HgKF3 (No. 221) | ML-HSE | estimated electronic band gap 2.4 eV